Estimates from a network trained on simulations for real and hypothetical materials (not first-principles results)

crystal, symmetry, system, method, remark, result
InSc2N3, "P-3m1, trigonal", "vanadium replacing In, in the growth environment that most promotes this defect", ML-r2SCAN with HSE06 band edges, further charges may be stable, formation energy for EF in the middle of the band gap 0.9 eV
crystalline TaZr on amorphous Al2O3, -, -, ML-r²SCAN, a learned potential made the glass, work of separation with slabs frozen at the interface geometry 3.7 J m⁻²
interface of In0.3125Al0.6875As0.9375P0.0625 with ZnSe on a (001) Al0.625Ga0.375As substrate, -, -, ML-HSE06 + SOC, this method failed a lab check, conduction band offset (second layer relative to the first layer) -0.2 eV
Cs4Pb3Ru, P-43n, temperature: 300, ML-r²SCAN, -, "lattice contribution to the thermal conductivity at room temperature (directional average, single isotope per element, r2SCAN + BTE) 0.27 W/m-K"
I4/mcm Hf2Ge(211) on I4/mmm Ca4P2O(001), -, -, ML-r2SCAN+rVV10 with HSE06 band edges, this method failed a lab check, n-type Schottky barrier 0.2 eV
Na3Al3Si2Sn4Sb12, "I-4, tetragonal", "neutral Sn vacancy defect, Sn-rich regime", ML-r²SCAN, -, formation energy E_f 1.3 eV
(001) ErPdAl surface, "Pnma, orthorhombic", -, ML-r²SCAN, -, surface energy γ 1.6 J m⁻²
SrCaPd4In2, "P-6m2, hexagonal", -, ML-r²SCAN, -, incompressibility 61 GPa
(001) Mg4Ta6Mo6InGaC9 surface, "C2/m, monoclinic", -, ML-RPBE, -, adsorption energy of atomic chlorine at the GGA-RPBE level -1.5 eV
Rb2CO3 (rubidium carbonate), "C2/c, monoclinic", O vacancy defect, ML-DD-RSH-CAM, further charges may be stable, (+/0) level relative to the valence band maximum 4.6 eV
crystalline Be on amorphous ZrO2, -, -, ML-r²SCAN, a learned potential made the glass, work of separation with slabs frozen at the interface geometry 2.2 J m⁻²
K2Li2PuS4, C2/m, -, ML-HSE06, -, ε∞ 4.4